Estimated by a model fitted to DFT

surrogate r2SCAN+rVV10 predicts that a GaN(0001)A (P6₃mc)/SiO₂(101̄0) (P3₂21) junction has a work of separation of 3.52 J/m².
surrogate r2SCAN+rVV10 gives a NbN(101̄0) (P6̄m2)/BaZrN₂(001) (P4/nmm) junction (remark: this method failed a lab check: work of separation) a work of separation of 1.18 J/m².
surrogate r2SCAN+rVV10 predicts that an YOF(0001) (R3̄m)/MgCl₂(0001) (P3̄m1) junction has a work of separation of 0.29 J/m².
surrogate r2SCAN+rVV10 gives a TaB₂(101̄2) (P6/mmm)/LiGa(110) (Fd3̄m) junction a work of separation of 2.7 J/m².
surrogate r2SCAN+rVV10 gives the La(111)/BaO-terminated BaTiO₃(001) (cubic perovskite type) interface (remark: this method failed a lab check: a work of adhesion's change between two substrates) a work of separation of 0.99 J/m².
surrogate r2SCAN+rVV10 gives Pm-3m ScRh3(111) on Fm-3m AgBr(100) (remark: this method failed a lab check: work of separation) a work of separation of 1.6 J/m².
surrogate r2SCAN+rVV10 predicts that a ZrRh₃(111) (Pm3̄m)/HoAuSn(110) (F4̄3m) junction (remark: this method failed a lab check: work of separation) has a work of separation of 3.24 J/m².
surrogate r2SCAN+rVV10 gives Fm-3m RbI(100) on Fm-3m BaS(100) a work of separation of 0.24 J/m².
surrogate r2SCAN+rVV10 gives an AuZn(110) (Pm3̄m)/CdS(101̄0) (P6₃mc) junction (remark: this method failed a lab check: work of separation) a work of separation of 0.92 J/m².
surrogate r2SCAN+rVV10 predicts that a PdHg(110) (P4/mmm)/Sn₂S₃(001) (Pnma) junction (remark: this method failed a lab check: work of separation) has a work of separation of 0.76 J/m².
surrogate r2SCAN+rVV10 gives a Ba₃W₂O₉(112̄0) (R3̄c)/RuAs₂(010) (Pnnm) junction a work of separation of 0.36 J/m².
surrogate r2SCAN+rVV10 gives F-43m ErNiSb(110) on F-43m YNiBi(110) a work of separation of 2.8 J/m².